Estimates for ideal, clean interfaces

V3Ge(110) (Pm-3n)/Li3Sb(100) (Fm-3m) interface; estimated r2SCAN+rVV10 (remark: this method failed a lab check: work of separation); work of separation (WoS): 2.1 J/m^2
Cu2ZnGeSe4(101) (I-42m)/GaSb(110) (F-43m) interface; estimated r2SCAN+rVV10; work of separation (WoS): 0.8 J/m^2
Tm(10-10) (P63/mmc)/Co2B(110) (I4/mcm) interface; estimated r2SCAN+rVV10; work of separation (WoS): 4.4 J/m^2
Ba(110) in contact with ZrO2(100) (polar orthorhombic hafnia structure); estimated r2SCAN+rVV10 (remark: this method failed a lab check: a work of adhesion's change between two substrates); interfacial cleavage energy: 1.4 J/m^2
PbTi3O7(001) (P21/m)/ThS2(001) (Pnma) interface; estimated r2SCAN+rVV10; work of separation (WoS): 1.2 J/m^2
SrTl(110) (Pm-3m)/Ti2O(01-11) (P-3m1) interface; estimated r2SCAN+rVV10; work of separation (WoS): 1.6 J/m^2
Ni2B(110) (I4/mcm)/Hf2Si(211) (I4/mcm) interface; estimated r2SCAN+rVV10; work of separation (WoS): 4.6 J/m^2
NiSi2(110) (Fm-3m)/W2C(010) (Pbcn) interface; estimated r2SCAN+rVV10; work of separation (WoS): 3.6 J/m^2
I4/mcm Ir3Si(001) on Ibam Ti6Ge5(010); estimated r2SCAN+rVV10; work of separation (WoS): 4.7 J/m^2
Fd-3m HfW2(111) on Fm-3m ThN(111); estimated r2SCAN+rVV10; work of separation (WoS): 3.8 J/m^2
Pm-3m KMgF3(110) on Pm-3m BaSnO3(110); estimated r2SCAN+rVV10; work of separation (WoS): 2.2 J/m^2
TiRu(110) (Pm-3m)/Ca2Ge(001) (Pnma) interface; estimated r2SCAN+rVV10 (remark: this method failed a lab check: work of separation); work of separation (WoS): 2 J/m^2
Hf3AlN(010) (Cmcm)/RbBr(100) (Fm-3m) interface; estimated r2SCAN+rVV10 (remark: this method failed a lab check: work of separation); work of separation (WoS): 0.5 J/m^2
Ce(111) on LiGaO2(010) (β-NaFeO2 structure); estimated r2SCAN+rVV10 (remark: this method failed a lab check: a work of adhesion's change between two substrates); interfacial cleavage energy: 2.2 J/m^2
ScPO4(110) (I41/amd)/SrO(100) (Fm-3m) interface; estimated r2SCAN+rVV10; work of separation (WoS): 0.5 J/m^2
Zr5Te4(100) (I4/m)/YGe3(001) (Cmcm) interface; estimated r2SCAN+rVV10; work of separation (WoS): 1.3 J/m^2
P-3m1 Ni2In3(10-10) on P63mc ZnO(10-10); estimated r2SCAN+rVV10 (remark: this method failed a lab check: work of separation); work of separation (WoS): 1.6 J/m^2
Ca(001) on Ta-ended TaB2(0001) (aluminium diboride structure); estimated r2SCAN+rVV10 (remark: this method has passed no lab check, and failed one on pairs that react); interfacial cleavage energy: 2.1 J/m^2
CuSe2(010) (Pnnm)/KAlF4(102) (P4/mbm) interface; estimated r2SCAN+rVV10 (remark: this method failed a lab check: work of separation); work of separation (WoS): 0.2 J/m^2
I4/mmm Ba2HfS4(001) on F-43m BAs(100); estimated r2SCAN+rVV10; work of separation (WoS): 0.9 J/m^2
MoO2(100) (P42/mnm)/Ru(10-10) (P63/mmc) interface; estimated r2SCAN+rVV10; work of separation (WoS): 1.9 J/m^2
CuAu(101) in contact with PbF2(111) (fluorite type); estimated r2SCAN+rVV10 (remark: this method failed a lab check: a work of adhesion's change between two substrates); interfacial cleavage energy: 0.7 J/m^2
I41/amd TiO2(112) on R-3m NaTmS2(10-14); estimated r2SCAN+rVV10; work of separation (WoS): 0.9 J/m^2
Ge(111) (Fd-3m)/BeS(110) (F-43m) interface; estimated r2SCAN+rVV10; work of separation (WoS): 0.7 J/m^2